compound & method & remark & valence band offset ΔEv (positive if lower in the substrate) [eV] \\
\hline
rhombohedral MoS₂ (0001)/CuInS₂ (101) interface, coincidence cell 2 & ML-r2SCAN+rVV10 with HSE06 band edges & - & 0.1 \\
NbRuSb (110)/KTbS₂ (101̄4) interface & ML-r2SCAN+rVV10 with HSE06 band edges & 4f levels left out & 1.9 \\
P4/nmm WO3(001) on F-43m ZnSe(110) & ML-r2SCAN+rVV10 with HSE06 band edges & - & -2.3 \\
CaMnO₃ (010)/SrO (100) interface & ML-r2SCAN+rVV10 with HSE06 band edges & - & -0.3 \\
InGaN₂ (100) [wurtzite (11-20)]/SrSe (100) interface & ML-r2SCAN+rVV10 with HSE06 band edges & - & 0.1 \\
P-3m1 Ho2O2Se(01-11) on Pm-3m BaSnO3(110) & ML-r2SCAN+rVV10 with HSE06 band edges & 4f levels left out & 2.6 \\
F-43m BAs(111)B on P41212 TeO2(100) & ML-r2SCAN+rVV10 with HSE06 band edges & - & 2.4 \\
P4/mmm K2PtCl4(001) on R-3m NaRhO2(10-14) & ML-r2SCAN+rVV10 with HSE06 band edges & - & -1.5 \\
cubic CdSe (110)/BaNiF₆ (112̄0) interface & ML-r2SCAN+rVV10 with HSE06 band edges & - & 3.3 \\
InSb (100)/BPO₄ (100) interface & ML-r2SCAN+rVV10 with HSE06 band edges & - & 7.0 \\
P-4m2 AlGaAs2(001) [zincblende (100)] on F-43m AlSb(100) & ML-r2SCAN+rVV10 with HSE06 band edges & - & -0.3 \\
P-3m1 La2O3(01-11) on Fm-3m Li2S(111) & ML-r2SCAN+rVV10 with HSE06 band edges & - & -0.8 \\
SrHfO₃ (001)/Ge₃N₄ (101̄0) interface & ML-r2SCAN+rVV10 with HSE06 band edges & - & -1.7 \\
K₂PtS₂ (011)/La₂TiO₅ (001) interface & ML-r2SCAN+rVV10 with HSE06 band edges & - & 2.1 \\
P212121 Rb2S5(001) on F-43m CdSe(110) & ML-r2SCAN+rVV10 with HSE06 band edges & - & 0.0 \\
P31c Si3N4(10-10) on P63/mmc BaAgSb(10-10) & ML-r2SCAN+rVV10 with HSE06 band edges & - & -2.8 \\
Bi₂SiO₅ (100)/Xe (111) interface & ML-r2SCAN+rVV10 with HSE06 band edges & - & 0.2 \\
MgO₂H₂ (0001)/SnTe (100) interface & ML-r2SCAN+rVV10 with HSE06 band edges & - & -1.6 \\
RbI (100)/Tm₂O₂S (011̄1) interface & ML-r2SCAN+rVV10 with HSE06 band edges & 4f levels left out & -0.5 \\
Sr₂ZnN₂ (001)/MgGeO₃ (110) interface & ML-r2SCAN+rVV10 with HSE06 band edges & - & 4.1 \\
GaP (110)/CaCd₂Sb₂ (0001) interface & ML-r2SCAN+rVV10 with HSE06 band edges & - & -0.9 \\
BiOF (001)/Sr₂TiO₄ (001) interface & ML-r2SCAN+rVV10 with HSE06 band edges & - & -1.5 \\
BaF₂ (111)/tetragonal BaTiO₃ (100) interface & ML-r2SCAN+rVV10 with HSE06 band edges & - & -2.6 \\
CdF₂ (111)/tetragonal BaTiO₃ (100) interface & ML-r2SCAN+rVV10 with HSE06 band edges & - & -2.2 \\
F-43m CdS(110) on Fd-3m Ge(111), fit 3 & ML-r2SCAN+rVV10 with HSE06 band edges & - & -1.9 \\
F-43m BN(110) on Pnma SrZnO2(100), fit 2 & ML-r2SCAN+rVV10 with HSE06 band edges & - & -1.0 \\
MgF₂ (100)/InPO₄ (010) interface & ML-r2SCAN+rVV10 with HSE06 band edges & - & -2.4 \\
GaP (110)/tetragonal BaTiO₃ (210) interface & ML-r2SCAN+rVV10 with HSE06 band edges & - & 2.5 \\
XeIF₇ (001)/Sr₂GeSe₄ (100) interface & ML-r2SCAN+rVV10 with HSE06 band edges & - & -3.0 \\
P-3m1 La2O3(0001) on Fm-3m CaO(100) & ML-r2SCAN+rVV10 with HSE06 band edges & - & -0.4 \\
PbZrO₃ (001)/Ge (111) interface, coincidence cell 2 & ML-r2SCAN+rVV10 with HSE06 band edges & - & -2.7 \\
Ba₂SnO₄ (001)/PbI₂ (0001) [4H polytype] interface & ML-r2SCAN+rVV10 with HSE06 band edges & - & 1.3 \\